Rough figures, taken from calculations and perturbed at random

Formula	Symmetry	System	Method	Remark	Result
hafnon, HfSiO4	-	Ti_Hf substitution paired with a Hf vacancy	approximate HSE06	the host may rearrange around Ti_Hf–v_Hf(+1)	ε(+1/0) − E_V 1.09 eV
monoclinic HfO2	-	single Cu interstitial adjacent to one Lu atom in place of a host Hf atom	approximate HSE06	-	+1/0 thermodynamic level (from VBM) 2.71 eV
cubic Sc2O3	-	Mg on the Sc sublattice and Al on the Sc sublattice on neighbouring sites	approximate HSE06	the host may rearrange around Al_Sc–Mg_Sc(+1); the host may rearrange around Al_Sc–Mg_Sc(+2)	transition level for +2/+1 relative to the VBM 0.23 eV
zircon, ZrSiO4	-	complex of a Zr vacancy and interstitial H	approximate HSE06	v_Zr(-4) may not be converged	binding energy associated with v_Zr(-4) + H_i(+1) → v_Zr–H_i(-3) 2.75 eV
ZB GaAs	-	Cu_Ga-O_As pair	approximate HSE06	-	pair binding energy for a Fermi level at mid-gap 1.45 eV
bixbyite In2O3	-	Ge replacing an In atom paired with a Mo_In substitution	approximate HSE06	-	binding energy when E_F lies at mid-gap -0.75 eV
alpha-Al2O3	-	one F atom in place of a host O atom with the V_O defect as its nearest neighbour	approximate HSE06	-	ε(0/-1) measured down from the conduction band edge 0.64 eV
zinc-blende GaSb	-	complex of Zn substituting for Ga and a missing Sb atom	approximate HSE06	-	thermodynamic +2/0 level above the valence band -0.08 eV
monoclinic ZrO2	-	Si_Zr-Ti_Zr complex	approximate HSE06	some electrons of Si_Zr–Ti_Zr(-3) may be the host's own; some electrons of Si_Zr(-2) may be the host's own	energy lowering upon pairing, Si_Zr(-2) + Ti_Zr(-1) → Si_Zr–Ti_Zr(-3) 0.59 eV
SiGe, ordered as zinc blende (the real alloy is random)	-	O interstitial beside a Si vacancy	approximate HSE06	v_Si–O_i(-1) can rearrange into a lower defect; v_Si–O_i(-2) can rearrange into a lower defect	ε(-1/-2) − E_V 1.32 eV
Nb	Im-3m	Au_Nb-V_Nb pair, bcc	approximate r2SCAN	-	hopping barrier for long-range diffusion (in all three dimensions) 0.93 eV
2H-AlN	-	C substituting for N and the Be-on-Al substitution on neighbouring sites	approximate HSE06	-	binding energy at E_F = mid-gap -0.54 eV